Estimates for ideal, clean interfaces

When Im-3m K(110) on Fm-3m HfB12(111) is calculated with ML-r²SCAN+rVV10, the interfacial work of separation is 1.7 J m⁻².
We ran ML-r²SCAN+rVV10 on hexagonal BeO(10-10) on top of orthorhombic FeAs2(010) and found that its interfacial work of separation is 0.4 J m⁻².
When cubic Co(111) on top of hexagonal ZrTe(11-20) is calculated with ML-r²SCAN+rVV10, the interfacial work of separation is 2.5 J m⁻².
We ran ML-r²SCAN+rVV10 on orthorhombic InBr(010) on top of orthorhombic BiF3(010) and found that its interfacial work of separation is 0.3 J m⁻².
We ran ML-r²SCAN+rVV10 on tetragonal BaHI(001) on top of orthorhombic Ca3VN3(001) and found that its interfacial work of separation is 0.3 J m⁻².
We ran ML-r²SCAN+rVV10 on a Ba(110)/IrO2(110) (rutile structure) stack (remark: this method has passed no lab check, and failed one on pairs that react) and found that its interfacial work of separation is 3.5 J m⁻².
When trigonal Ag2F(10-10) on top of orthorhombic YGe(001) is calculated with ML-r²SCAN+rVV10, the interfacial work of separation is 2.7 J m⁻².
We ran ML-r²SCAN+rVV10 on orthorhombic MoP2(010) on top of orthorhombic CuSe2(010) and found that its interfacial work of separation is 1 J m⁻².